{"compound": "Na4MgWO6", "space_group": "C2/c", "method": "ML-r2SCAN", "clamped-ion dielectric permittivity ε(∞)": 3.28}
{"compound": "Y2S3", "space_group": "R-3m", "system": "(10-11) surface plane", "method": "ML-r2SCAN+rVV10", "IP [eV]": 6.46}
{"compound": "NaThSiTc3As3", "space_group": "P4/nmm", "method": "ML-PBEsol", "formation energy from the elements [eV atom⁻¹]": -0.62}
{"compound": "NbHgFe4", "space_group": "Cmmm", "system": "(110) surface plane", "method": "ML-r2SCAN", "γ_surf [J/m^2]": 1.64}
{"compound": "amorphous As34Mg26Y26Ta14 oxide", "method": "ML-HSE06", "remark": "a learned potential made the glass", "estimated bandgap with tail states [eV]": 4.90}
{"compound": "AlAs0.375P0.625/In0.125Ga0.875P on GaP(001)", "method": "ML-HSE06 + SOC", "remark": "this method failed a lab check", "valence band discontinuity ΔEv (positive if higher in the first layer) [eV]": -0.33}
{"compound": "ScRh2Ga9", "space_group": "P-6m2", "method": "ML-r2SCAN", "modulus of rigidity [GPa]": 34.8}
{"compound": "interface between Zn(0001) and CaZrO3(001)", "method": "ML-r2SCAN+rVV10", "remark": "this method failed a lab check", "work of separation [J/m^2]": 0.76}
{"compound": "Al4GeO8", "space_group": "C2/m", "method": "ML-r2SCAN", "clamped-ion dielectric permittivity ε(∞)": 3.01}
{"compound": "fcc Pt(100)/tetragonal BaCu2O2(001) Schottky contact, fit 2", "method": "ML-r2SCAN+rVV10 with HSE06 band edges", "remark": "this method failed a lab check", "Ec − EF at the interface [eV]": 1.45}
{"compound": "HgP6ON10", "space_group": "C2/m", "method": "ML-HSE06", "estimated energy band gap [eV]": 3.82}
{"compound": "Nb3ZnSe6", "space_group": "P6_322", "method": "ML-r2SCAN+rVV10", "bulk modulus [GPa]": 73}